| compound | symmetry | method | result |
|---|---|---|---|
| CaVAs2 | P-3m1 | ML-r²SCAN | plasma frequency 2.18 eV |
| Al2Se2IBr | Cm | ML-r2SCAN+D4 | shear modulus 11.0 GPa |